Machine-learning estimates, not calculations

ML-predicted r2SCAN+rVV10 gives a monoclinic NbTe2(10-1)/rhombohedral BaTiF6(01-12) junction (remark: this method failed a lab check: work of separation) an interfacial work of separation of 0.22 J m-2.
ML-predicted r2SCAN+rVV10 predicts that a tetragonal Hf2Si(101)/cubic LaMg2(110) junction has an interfacial work of separation of 2.28 J m-2.
ML-predicted r2SCAN+rVV10 gives an orthorhombic CaAg(010)/hexagonal SrPd5(0001) junction an interfacial work of separation of 3.08 J m-2.
ML-predicted r2SCAN+rVV10 gives a rhombohedral RbTmS2(10-11)/orthorhombic AlGaN2(010) [wurtzite (10-10)] junction an interfacial work of separation of 0.84 J m-2.
ML-predicted r2SCAN+rVV10 predicts that Pm-3m ScPt(111) on Fm-3m Ir(111) has an interfacial work of separation of 3.91 J m-2.
ML-predicted r2SCAN+rVV10 gives Fm-3m Al(110) on Pm-3m SrMnO3(110) (remark: this method failed a lab check: work of separation) an interfacial work of separation of 2.9 J m-2.
ML-predicted r2SCAN+rVV10 predicts that the ruthenium diboride-structured OsB2(210)–La(111) interface (remark: this method has passed no lab check, and failed one on pairs that react) has an interfacial work of separation of 3.2 J m-2.
ML-predicted r2SCAN+rVV10 predicts that a cubic CoAl(100)/tetragonal MgF2(110) junction (remark: this method failed a lab check: work of separation) has an interfacial work of separation of 1.09 J m-2.
ML-predicted r2SCAN+rVV10 gives a tetragonal Zr2Si(001)/MoSi2-type TaNi2(001) junction an interfacial work of separation of 4.26 J m-2.
ML-predicted r2SCAN+rVV10 gives an orthorhombic CoB(210)/CsCl-type TbZn(100) junction an interfacial work of separation of 3.55 J m-2.
ML-predicted r2SCAN+rVV10 gives an antifluorite Ir2P(100)/cubic YZn(100) junction an interfacial work of separation of 4.71 J m-2.
ML-predicted r2SCAN+rVV10 gives a tetragonal Hf3Ge2(111)/monoclinic As2Te3(001) junction (remark: this method failed a lab check: work of separation) an interfacial work of separation of 2.53 J m-2.
ML-predicted r2SCAN+rVV10 predicts that a bcc Nb(100)/A15 Nb3Te(100) junction has an interfacial work of separation of 4.29 J m-2.
ML-predicted r2SCAN+rVV10 gives I4/m Nb5Se4(110) on Fm-3m Ca(111) an interfacial work of separation of 1.43 J m-2.
ML-predicted r2SCAN+rVV10 predicts that a tetragonal ZrH2(101)/trigonal Zr5Te6(10-10) junction has an interfacial work of separation of 1.24 J m-2.
ML-predicted r2SCAN+rVV10 gives a hexagonal LaCu2(10-10)/orthorhombic BaPd(010) junction an interfacial work of separation of 1.71 J m-2.
ML-predicted r2SCAN+rVV10 gives a monoclinic ZrTe3(10-1)/fluorite CaF2(110) junction (remark: this method failed a lab check: work of separation) an interfacial work of separation of 0.33 J m-2.
ML-predicted r2SCAN+rVV10 gives an orthorhombic Co2Si(101)/rhombohedral KErTe2(0001) junction (remark: this method failed a lab check: work of separation) an interfacial work of separation of 0.54 J m-2.
ML-predicted r2SCAN+rVV10 predicts that a tetragonal HfSiS(001)/orthorhombic CuTe(001) junction has an interfacial work of separation of 0.31 J m-2.
ML-predicted r2SCAN+rVV10 gives an orthorhombic ScGe(010)/anti-ThCr2Si2-type La2BiO2(103) junction an interfacial work of separation of 1.33 J m-2.
ML-predicted r2SCAN+rVV10 gives an orthorhombic TiSi(001)/orthorhombic ScSi(010) junction an interfacial work of separation of 2.27 J m-2.
ML-predicted r2SCAN+rVV10 gives the TaN(10−10) (tungsten carbide type)–Y(0001) interface (remark: this method has passed no lab check, and failed one on pairs that react) an interfacial work of separation of 3.18 J m-2.
ML-predicted r2SCAN+rVV10 predicts that P21/c Ba2Bi2O5(100) on R-3m BaTiF6(11-20) has an interfacial work of separation of 0.29 J m-2.
ML-predicted r2SCAN+rVV10 predicts that P-3m1 Ac2O3(0001) on P4mm BaTiO3(100) has an interfacial work of separation of 1.69 J m-2.
ML-predicted r2SCAN+rVV10 gives an oP10-CrB4(100)/trigonal MgI2(01-11) junction (remark: this method failed a lab check: work of separation) an interfacial work of separation of 1.62 J m-2.
ML-predicted r2SCAN+rVV10 gives I4/mcm Hf2Si(001) on I-42d MgGeP2(110) (remark: this method failed a lab check: work of separation) an interfacial work of separation of 3.31 J m-2.
ML-predicted r2SCAN+rVV10 predicts that a L12 ThRh3(100)/tetragonal CuAu(001) junction has an interfacial work of separation of 4.92 J m-2.
ML-predicted r2SCAN+rVV10 gives a cubic LaSe(100)/tetragonal HgI2(001) junction (remark: this method failed a lab check: work of separation) an interfacial work of separation of 0.8 J m-2.
ML-predicted r2SCAN+rVV10 predicts that a cubic YH2(110)/L10 MnPt(110) junction has an interfacial work of separation of 2.38 J m-2.
ML-predicted r2SCAN+rVV10 predicts that a delafossite PtCoO2(0001)/hexagonal WC(11-20) junction has an interfacial work of separation of 6.36 J m-2.
ML-predicted r2SCAN+rVV10 gives Cu(001) on YTaO4(010) (M′-fergusonite structure) (remark: this method failed a lab check: a work of adhesion's change between two substrates) an interfacial work of separation of 0.87 J m-2.
ML-predicted r2SCAN+rVV10 gives a tetragonal InBi(102)/fcc Pt(111) junction an interfacial work of separation of 2.24 J m-2.